Note: every value here is a machine-learned estimate of the named method's result; none was calculated or measured. Some random noise has been added.

Within the ML-estimated HSE06 approximation, the neutral complex binding energy for the first-neighbour pair formed by substitutional Co on the In site and substitutional Li on the Ga site in In0.5Ga0.5As, with In and Ga in alternate (001) planes (the real alloy is mostly random) takes the value 0.7 eV.
In ML-estimated HSE06, the complex binding energy (sum of the two neutral formation energies minus that of the neutral pair) associated with one Mo atom in an interstitial position adjacent to the H interstitial in HfO2 (Pca21) is 0.4 eV.
ML-estimated HSE06 | a single As atom replacing Zr immediately neighbouring a single Nb atom replacing Si in ZrSiO4 (I41/amd) (remark: all defects neutral) | binding energy | 1.92 eV
The value we adopt for the ML-estimated HSE06 pairing energy (isolated neutral defects minus neutral pair, positive if bound) of W on the Be sublattice next to a single Si atom replacing O in wurtzite BeO is about 5.98 eV.
The predicted pair binding energy (neutral charge states, negative if unbound) for a pair of adjacent defects in Ga2O3 comprising the Hf interstitial and the S interstitial, using ML-estimated HSE06, is 3.3 eV.
For reference, the ML-estimated HSE06 complex binding energy (sum of the two neutral formation energies minus that of the neutral pair) for the nearest-neighbour configuration of a single O interstitial and N substituting for O in rutile SnO2 is 1.38 eV.
Using ML-estimated HSE06, we find that the defect binding energy (pair and separate parts all uncharged, positive means bound) for a single Bi atom replacing Ga directly beside N on the O sublattice in Ga2O3 is 3.2 eV.
